Learned estimates of DFT results (not simulated directly).

Crystal; Space group; Case; Method; Remark; Result
Cu(001)–YPO₄(100) interface; -; -; ML-r2SCAN+rVV10 with HSE06 band edges; -; electron barrier 3.47 eV
CdBe₃Te₄; P4̄3m; Te vacancy; ML-HSE06 hybrid DFT; further charges may be stable; transition level above valence band (0/-1) 1.88 eV
La₃Mg₃Zn₂Ga₂₃Au₉; R3̄c; -; ML-r2SCAN meta-GGA; -; plasma frequency 3.39 eV
TiSi₂(010) (Cmcm)/orthorhombic MgGeN₂(100) contact; -; -; ML-r2SCAN+rVV10 with HSE06 band edges; this method failed a lab check; electron barrier 1.45 eV
In₀.₂₅Ga₀.₇₅As₀.₀₆₂₅P₀.₉₃₇₅–GaAs₁₋ₓPₓ (x = 0.625) heterointerface, pseudomorphic on GaAs(001); -; -; ML-HSE06 with spin–orbit coupling; this method failed a lab check; electron barrier from the first layer into the second -0.03 eV
Pd2RuSn; Fm-3m; -; ML-GGA-PBEsol; -; shear modulus 42.7 GPa
ordered PbHf₀.₂₅Ti₀.₇₅O₃; I4mm; (211) face; ML-r2SCAN meta-GGA; -; ionization energy 5.78 eV
ordered Hg₀.₅Cd₀.₅Se₀.₅S₀.₅; Cc; (010) face; ML-r2SCAN meta-GGA; -; ionization energy 5.89 eV